Estimates, from a fitted model

Does anyone have the ML-estimated modulus of rigidity of ZrSiEu4 handy?
It's 15 GPa.